| Compound | Symmetry | Functional | Estimated band-gap energy [eV] |
|---|---|---|---|
| Li2CuRhO4 | #10 | ML-DFT (r2SCAN) | 0.00 |
| Rb4Ce3ScS8 | #166 | ML-r2SCAN+rVV10 | 0.56 |
| Bi4Pd2Pt4Br | #12 | ML-DFT (r2SCAN) | 0.00 |
| MgHf2Co3 | #123 | ML-DFT (r2SCAN) | 0.00 |
| Cu7Al3 | #12 | ML-DFT (r2SCAN) | 0.00 |
| LiTh8Al8Ir | Cmmm | ML-r2SCAN+rVV10 | 0.00 |
| CaMgRhSn2 | P4/nmm | ML-DFT (r2SCAN) | 0.00 |
| La5NiZn4 | #123 | ML-DFT (r2SCAN) | 0.00 |